Machine-learning estimates, not calculations

Formula; Symmetry; Case; Theory; Remark; Result
baddeleyite (ZrO2); -; sulfur at the oxygen position next to a vacancy on the zirconium sublattice; ML-predicted HSE06; shallow levels aren't counted; (4+/2+) transition level above the valence band 1.87 eV
InGaZnO4; P2/m; cadmium at the gallium position next to manganese at the gallium position, ordered mixed crystal; surrogate HSE06; shallow levels aren't counted; (+/0) donor level above the valence band 0.77 eV
4H-SiC; -; tin at the silicon position next to a copper interstitial defect; ML-estimated HSE06; shallow levels aren't counted; (+/-) transition level above the valence band 2.64 eV
monoclinic HfO2; P21/c; fluorine at the oxygen position next to an iron interstitial defect; ML-estimated HSE06; shallow levels aren't counted; (4+/3+) transition level above the valence band 1.59 eV
β-Si3N4; P63/m; Ti on Si's site next to interstitial Fe; ML-estimated HSE06; shallow levels aren't counted; (+/0) donor level above the valence band 2.57 eV
diamond cubic Si; Fd-3m; chlorine interstitial defect next to a vanadium interstitial defect; ML-estimated HSE06; shallow levels aren't counted; (2+/+) double donor level above the valence band 0.43 eV
α-quartz SiO2; -; carbon at the oxygen position next to a lithium interstitial defect; ML-HSE06; shallow levels aren't counted; (2+/+) double donor level above the valence band 1.26 eV
zircon-type HfSiO4; -; arsenic at the hafnium position next to a carbon interstitial defect; surrogate HSE06; shallow levels aren't counted; (5+/3+) transition level above the valence band 1.18 eV